Estimates only: a machine-learned model predicted what each named method would give, and no value below is a calculation or measurement. Some random noise has been added.

The relaxed separation energy per unit area for the Ag(111)/Co2Si-type Ni2Si(210) boundary decorated with F at 12.1 atoms per nm² (remark: not checked against measurements), according to estimated r2SCAN, is 0.2 J/m².
For rhombohedral MoB2-type MoB2(10-14) covered first with 4.3 atoms of Cl per square nanometre and then with Ir(111) (remark: not checked against measurements), the separation energy per unit area (after relaxation, impurity kept on the side that minimizes the energy) expected from estimated r2SCAN is about 0.84 J/m².
Modelling the Pd(111)/tetragonal zirconia-type HfO2(101) stack with a sheet density of 1.1e15 F atoms per cm² between the layers (remark: not checked against measurements) with estimated r2SCAN, one finds that the relaxed work of separation (impurity left on the energetically preferred surface) is 1.4 J/m².
Estimated r2SCAN puts the relaxed film-substrate work of separation for the In(101)-on-Al2O3(100) (β-gallia structure) interface carrying 2/3 ML of O (remark: not checked against measurements) at 0.68 J/m².
What does estimated r2SCAN give for the relaxed work of separation (impurity left on the energetically preferred surface) of a layer of Re(0001) on a substrate of MoC(10-10) (tungsten carbide structure) with C at 2/3 monolayer coverage sandwiched between them (remark: not checked against measurements)? 3.7 J/m2.
